# ML estimates for real and hypothetical materials

At the ML-DFT (r2SCAN) level, NH4SrNpO4 [Pna21] shows an e⁻ polaron eff. mass of 12.6 mₑ.
According to ML-r²SCAN+rVV10 and r²SCAN, KBSe2 [R-3m] has an e⁻ polaron eff. mass of 2.45 mₑ.